TlIn5S8 (C2/m) by ML-DFT-r2SCAN -> A^U 1.0
Ga3Sn7 (C2/m) by ML-DFT-r2SCAN -> A^U 5